Estimated by a model fitted to DFT

La₂O₂S(011̄1) covered by TiGe₂(111) / ML-r2SCAN+rVV10 (remark: this method failed a lab check: work of separation) / work of separation (WoS) 0.61 J/m2
Hf₂Si(001) covered by ThRh₃(100) / ML-r2SCAN+rVV10 / work of separation (WoS) 6.32 J/m2